Surrogate-model predictions

When cubic PdCu3(100)/hexagonal MoN(10-10) is calculated with ML-r2SCAN+rVV10, the work of separation is 3.1 J/m².
When cubic CdS(110)/monoclinic Li3TaO4(001) is calculated with ML-r2SCAN+rVV10, the work of separation is 0.6 J/m².
When cubic PbS(100)/trigonal CaO2H2(0001) is calculated with ML-r2SCAN+rVV10, the work of separation is 0.3 J/m².
When a film of TiN(001) on WSi2(110) (molybdenum disilicide type) is calculated with ML-r2SCAN+rVV10 (remark: this method has passed no lab check, and failed one on pairs that react), the work of separation is 2 J/m².